Formula & Method & n-SBH [eV] \\
\hline
CoAl(110) on La2O3(0001) (A-type sesquioxide structure) & ML-r²SCAN+rVV10 with HSE06 band edges & 2.1 \\
Ag(001)/SrMoO$_4$(112) & ML-r²SCAN+rVV10 with HSE06 band edges & 1.0 \\
Ru(0001)/YAlO$_3$(100) & ML-r²SCAN+rVV10 with HSE06 band edges & 3.4 \\
Ir(001)/NaF(110) & ML-r²SCAN+rVV10 with HSE06 band edges & 4.0 \\
Na(110)/La$_2$SiO$_5$(100) & ML-r²SCAN+rVV10 with HSE06 band edges & 1.5 \\
CuAu(101)/Sr-terminated SrZrO$_3$(101) & ML-r²SCAN+rVV10 with HSE06 band edges & 2.3 \\
Fe(110)/SnO(001) & ML-r²SCAN+rVV10 with HSE06 band edges & -0.2 \\
V(110) on SiO2(101) (α-cristobalite structure) & ML-r²SCAN+rVV10 with HSE06 band edges & 3.2 \\
Na(110)/Nb$_2$O$_5$(110) & ML-r²SCAN+rVV10 with HSE06 band edges & 0.3 \\
K(110)/YF$_3$(001) & ML-r²SCAN+rVV10 with HSE06 band edges & 2.3 \\
Ni(001)/Li$_3$PO$_4$(110) & ML-r²SCAN+rVV10 with HSE06 band edges & 4.4 \\
Os(0001)/diamond-structured C(001) & ML-r²SCAN+rVV10 with HSE06 band edges & 4.5 \\
Al$_3$Sc(111)/BaO(001) & ML-r²SCAN+rVV10 with HSE06 band edges & 0.4 \\
Pt$_3$Sn(111)/rutile-structured GeO$_2$(110) & ML-r²SCAN+rVV10 with HSE06 band edges & 0.7 \\
Cu$_3$Au(111)/brookite-structured TiO$_2$(001) & ML-r²SCAN+rVV10 with HSE06 band edges & 0.6 \\
Mo(110)/Li$_2$SiO$_3$(100) & ML-r²SCAN+rVV10 with HSE06 band edges & 2.5 \\